Estimates for ideal, clean interfaces

the Cu(100)/Cu2CdGeS4(110) interface was studied in ML-predicted r2SCAN+rVV10 (remark: this method failed a lab check: work of separation), where its work per unit area to separate the interface into two free surfaces equals 1.13 J m⁻².
Within ML-predicted r2SCAN+rVV10, the LaRh2(111)/CuAu3(111) interface is found to have a work per unit area to separate the interface into two free surfaces of 2.82 J m⁻².
P-3m1 PtS2(0001) on Pnma GeS(100) was studied in ML-predicted r2SCAN+rVV10, where its work per unit area to separate the interface into two free surfaces equals 0.36 J m⁻².
Within ML-predicted r2SCAN+rVV10, Pnma NiSi(001) on F-43m ZnSe(110) (remark: this method failed a lab check: work of separation) is found to have a work per unit area to separate the interface into two free surfaces of 1 J m⁻².